Estimated by a model fitted to DFT

Task: estimate the ML-estimated HSE06 result for the nearest-neighbour configuration of the Mo_Al substitutional defect and Sr occupying one Al site in α-Al2O3.
Answer: binding energy evaluated at mid-gap 0.67 eV

Task: estimate the estimated HSE06 result for lanthanum substituting for gallium paired with a missing gallium atom in wurtzite GaN (P63mc).
Answer: binding energy for all-neutral constituents 1.31 eV

Q: What does ML-HSE06 give for As on La's site next to interstitial Cu in A-La2O3?
A: The reaction energy gain for As_La(-2) + Cu_i(+1) → As_La–Cu_i(-1) is 1.31 eV.

Task: estimate the estimated HSE06 result for the S_C-H_i complex in 3C-SiC.
Answer: binding energy of the pair in charge state +1 1.44 eV

Q: What does surrogate HSE06 give for the O interstitial paired with S at a site normally held by Ge at nearest-neighbour distance in germanium?
A: The energy released by the reaction S_Ge(+1) + O_i(0) → S_Ge–O_i(+1) is 0.47 eV.

Q: What does surrogate HSE06 give for a single Co interstitial directly beside As on the Si sublattice in SiGe, ordered as zinc blende (the real alloy is random)?
A: The pair binding energy (As_Si(+1) + Co_i(+1) → As_Si–Co_i(+2)) is -0.4 eV.

Q: What does ML-HSE06 give for Y on Zr's site next to a vacancy of Hf in Hf0.5Zr0.5O2 in hafnia's polar orthorhombic form, with Hf and Zr in alternate (001) planes?
A: The E_B (neutral) is 0.95 eV.

Task: estimate the ML-HSE06 result for the 1NN complex of Sn at a site normally held by Si with Ti occupying one Si site in beta-Si3N4 (P63/m).
Answer: association energy for Sn_Si(0) + Ti_Si(-1) → Sn_Si–Ti_Si(-1) 0.01 eV